Surrogate-model predictions for materials that may not exist (not first-principles results).

glassy GeSiTe (atomic ratio Ge:Si:Te = 5:47:48) by ML-r2SCAN with HSE06's shift (remark: a learned potential made the glass; this method failed a lab check) => predicted Tauc gap 1.1 eV
Sn3In2K4P6O21 (space group Cm), at T = 300 K by ML-DFT-r2SCAN => isotopically pure lattice thermal conductivity 0.7 W/(m K)
Tm3Ni6Sn2 intermetallic (space group Im-3m), (110) slab by ML-RPBE => adsorption energy of CO by RPBE -2.0 eV
Cu(111)/TiSi(210) interface by ML-r2SCAN+rVV10 (remark: this method failed a lab check) => work of separation 3.0 J/m²
strontium tin oxide (SrSn3O4) (space group P4/mmm) by ML-r2SCAN+rVV10 => bulk modulus 42 GPa
SrHCl (space group P4/nmm) by ML-DFT-r2SCAN => electronic permittivity 3.3
amorphous B0.8La0.2O1.5 on 4H-SiC by ML-r2SCAN with hybrid band edges (remark: a learned potential made the glass; this method failed a lab check) => electron barrier 2.6 eV
Zn6CaHfB6O18 (space group R-3), at T = 300 K by ML-DFT-r2SCAN => isotopically pure lattice thermal conductivity 3.0 W/(m K)
Ta9As4C2O3 (space group C2/m) by ML-DFT-r2SCAN => bulk modulus 190 GPa
ML GeSe/CoSi2(110) by ML-r2SCAN+rVV10 => unrelaxed work of separation 1.9 J/m²
KLuMo2O8 (potassium lutetium double molybdate) (space group Pbcn) by ML-DFT-r2SCAN => hole mass 4 m_e
K3Pd2In5 intermetallic (space group Ibam), (110) slab by ML-DFT-r2SCAN => work function 2.6 eV
barium uranium fluoride (BaUF6) (space group C2) by ML-DFT-HSE06 => predicted band gap 3.6 eV
Mg4Ba2K3B5O15 (space group P1), (100) slab by ML-r2SCAN+rVV10 => surface energy 0.9 J/m²
bismuth tin oxide (Bi4Sn4O11) (space group P1) by ML-DFT-r2SCAN => electronic permittivity by r2SCAN 6.8
Ni3UCe2Li3Te2Se6 (space group P-3m1) by ML-DFT-HSE06 => predicted band gap 0.5 eV